Estimated by a model fitted to DFT

Crystal, Space group, Case, Method, Result
4H-silicon carbide, P6_3mc, complex of the F interstitial and a Ti atom occupying a C lattice site, surrogate HSE06, Eb (energy cost of separating the pair) for (Ti_C–F_i)× from Ti_C• + F_i′ 1.66 eV
β-gallium(III) oxide, -, complex of the Na interstitial and a Li atom occupying a Ga lattice site, surrogate HSE06, Eb (energy cost of separating the pair) for neutral defects 3.95 eV